ML-HSE predicts that the (1 0 1) facet of tetragonal ThSnO<sub>4</sub> (thorium tin oxide) in I4<sub>1</sub>/a (from the bulk band edges) has an ionisation energy of 7.32 eV. ML-r²SCAN predicts that a neutral O vacancy in monoclinic NaSr<sub>2</sub>WO<sub>6</sub> (sodium strontium tungsten oxide) in P2<sub>1</sub>/c (O-rich) has a formation enthalpy of -0.20 eV. ML-r2SCAN+rVV10 gives the (0 1 0) facet of orthorhombic SnSe<sub>2</sub> (tin selenide) in Fdd2 an ionisation energy of 5.91 eV. ML-PBEsol+U gives RbFe3BiF13 in Cmce a static ε<sub>r</sub> of 12.1. ML-r2SCAN+rVV10 gives R-3m PtCoO2(0001) on R-3m SnSb2Te4(0001) (remark: this method failed a lab check) a work of separation of 2.72 J/m2. ML-r2SCAN+rVV10 gives orthorhombic Cs<sub>2</sub>ZnSi<sub>3</sub>SbBr<sub>5</sub> in Imma (remark: without LO-TO splitting) a highest-frequency Γ mode without LO–TO splitting of 473 cm⁻¹. ML-r²SCAN gives La2Mg4Tl2Sn3 in R-3m a bulk modulus B<sub>0</sub> of 47.6 GPa. ML-r2SCAN on a learned potential's paths predicts that Ca interstitial migration in hexagonal CaY<sub>4</sub>O<sub>11</sub> (calcium yttrium oxide) in P6<sub>3</sub>22 (ion charge: 2, path: the easiest) has an E<sub>m</sub> of 0.84 eV. ML-HSE gives orthorhombic Mo-Zr-Al compound MoZrAl in Cmcm an estimated energy band gap of 0.00 eV. ML-r2SCAN+rVV10 with HSE06 band edges predicts that H at an interstitial site in orthorhombic BaTeS<sub>3</sub> in Pnma (in the growth that favours it most) (remark: further charges may be stable) has a formation energy (E<sub>F</sub> = E<sub>g</sub>/2) of 1.15 eV. ML-r2SCAN+rVV10 gives a Pb(111) contact to 1L-PbI<sub>2</sub> a work of separation without relaxation of 0.25 J/m2. ML-r²SCAN predicts that the (100) surface of Ti6Ni5Ga in P-1 has a WF of 4.12 eV. ML-r²SCAN gives orthorhombic LaSi<sub>2</sub>F<sub>11</sub> in Ibam (remark: without LO-TO splitting) a highest-frequency Γ mode without LO–TO splitting of 900 cm⁻¹. ML-r2SCAN+rVV10 predicts that InS(010) [Pnnm] with an YB<sub>4</sub>(110) [P4/mbm] overlayer (remark: this method failed a lab check) has a work of separation of 2.33 J/m2. ML-HSE06 + spin-orbit coupling gives an In<sub>0.5625</sub>Al<sub>0.1875</sub>Ga<sub>0.25</sub>As/In<sub>x</sub>Ga<sub>1−x</sub>As (x = 0.5) heterostructure on a (001) InP substrate (remark: this method failed a lab check) a valence band offset ΔE<sub>v</sub> (positive if lower in In<sub>0.5</sub>Ga<sub>0.5</sub>As) of -0.10 eV. ML-r2SCAN+rVV10 with HSE06 band edges gives the SrNb<sub>2</sub>O<sub>6</sub>(101) [P2<sub>1</sub>/c]/SrMg<sub>2</sub>Bi<sub>2</sub>(10-11) [P-3m1] heterointerface a valence band offset ΔE<sub>v</sub> (positive if lower in SrMg<sub>2</sub>Bi<sub>2</sub>) of -4.78 eV. ML-r²SCAN predicts that orthorhombic Zr-La compound ZrLa<sub>2</sub> in Pmn2<sub>1</sub> has an estimated energy band gap of 0.00 eV. ML-r2SCAN+rVV10 with HSE06 band edges gives Zr(0001) on Ca-ended CaTiO3(010) (orthorhombic perovskite structure) a Φ<sub>Bn</sub> of 0.23 eV. ML-r2SCAN+rVV10 predicts that monoclinic KTe<sub>2</sub>Br in Cm has an estimated energy band gap of 0.69 eV. ML-r2SCAN+rVV10 gives Ta<sub>2</sub>Te<sub>2</sub>O<sub>7</sub>F<sub>2</sub> in bilayer form (remark: this method failed a lab check) a work of separation of 0.580 J/m2. ML-r²SCAN gives orthorhombic RbIO<sub>3</sub> in Pmn2<sub>1</sub> (remark: without LO-TO splitting) a highest-frequency Γ mode without LO–TO splitting of 795 cm⁻¹. ML-GGA-PBEsol predicts that the tetragonal Hf-Be-Al compound HfBeAl<sub>2</sub>(1 1 1) surface in P4/mmm has a WF of 4.51 eV. ML-RPBE gives the (3 1 1) facet of cubic PbBe<sub>4</sub>TiO<sub>7</sub> (lead beryllium titanium oxide) in F-43m a ΔE_O (RPBE) of 1.84 eV. ML-r2SCAN+rVV10 gives rhombohedral TlLaS<sub>2</sub> (thallium lanthanum sulfide) in R-3m (remark: without LO-TO splitting) a highest-frequency Γ mode without LO–TO splitting of 250 cm⁻¹. ML-r2SCAN+rVV10 gives a W(110) coating on GeO<sub>2</sub>(101) (rutile type) (remark: this method failed a lab check) a work of separation of 3.13 J/m2. ML-r2SCAN+rVV10 predicts that a V(110) coating on litharge-structured SnO(001) (remark: this method failed a lab check) has a work of separation of 1.75 J/m2. ML-HSE06 + spin-orbit coupling predicts that a CdTe/Hg<sub>x</sub>Cd<sub>1−x</sub>Te (x = 0.4375) heterostructure on a (001) Zn<sub>0.125</sub>Cd<sub>0.875</sub>Te substrate (remark: this method failed a lab check) has a conduction band offset ΔE<sub>c</sub> (positive if lower in CdTe) of -0.54 eV. ML-r²SCAN gives the (01-11) facet of trigonal BaPdPtAs<sub>2</sub> (barium palladium platinum arsenide) in P321 a surface energy per unit area of 0.71 J/m2. ML-r²SCAN predicts that tetragonal Sr<sub>3</sub>As<sub>2</sub> (strontium arsenide) in I4/mmm has a mean linear CTE at 300 K of 15.9 10⁻⁶/K. ML-r²SCAN gives Mn<sub>3</sub>Ca in contact with HfO<sub>2</sub> (remark: a learned potential made the glass) an ideal work of separation with unrelaxed surfaces of 2.66 J/m2. ML-r2SCAN+rVV10 gives a-HfSiAlYOx (Hf:Si:Al:Y = 42:23:18:17) (remark: a learned potential made the glass) an elastic modulus of 120 GPa. ML-r2SCAN+U predicts that orthorhombic AgGaCr<sub>4</sub>S<sub>6</sub> (silver gallium chromium sulfide) in Pnn2 has a modulus of elasticity in shear of 27.5 GPa.